At the ML-r2SCAN level, an isolated V solute atom in α-aluminum shows a solution energy relative to the elemental solute of -0.74 eV.

According to ML-r2SCAN, Na₆Mg₃Hg₅F₂₂ (P222₁, orthorhombic) has a predicted band gap of 2.57 eV.